Within ML-hybrid DFT (HSE06), Yb2Si5N8 (Cc, no. 9) is found to have a predicted Eg of 2.37 eV.
AgRhSnS4 (Imma, no. 74) was studied in ML-hybrid DFT (HSE06), where its predicted Eg equals 1.65 eV.
YScTe3 (P2/c, no. 13) was studied in ML-hybrid DFT (HSE06), where its predicted Eg equals 0.98 eV.
Within ML-hybrid DFT (HSE06), Mg8SnTe11S5 (P31m, no. 157) is found to have a predicted Eg of 0.35 eV.
MnN2S2 (C2/m, no. 12) was studied in ML-hybrid DFT (HSE06), where its predicted Eg equals 0.83 eV.
Within ML-hybrid DFT (HSE06), Ba2CuF7 (C2/c, no. 15) is found to have a predicted Eg of 2.97 eV.
SrCu2(GaO3)2 (I-42m, no. 121) was studied in ML-hybrid DFT (HSE06), where its predicted Eg equals 3.61 eV.
Pa2OF8 (C2/m) was studied in ML-hybrid DFT (HSE06), where its predicted Eg equals 5.43 eV.
Within ML-hybrid DFT (HSE06), SmInTe2 (R-3m) (remark: 4f levels left out) is found to have a predicted Eg of 0.34 eV.
Within an ML model of an optimally tuned hybrid, H8Si9C4O15F6 (P1, no. 1) is found to have a predicted Eg of 8.82 eV.
BaSrCuO3 (C2/m, no. 12) was studied in ML-hybrid DFT (HSE06), where its predicted Eg equals 2.87 eV.
YAcO2Te (Cmcm, no. 63) was studied in ML-DD-r2SCANH with spin-orbit coupling, where its predicted Eg equals 2.89 eV.